Compound; Symmetry; Theory; Ead of C using RPBE [eV]
orthorhombic Sc12MgRe5 (103); Immm; ML-RPBE; 0.70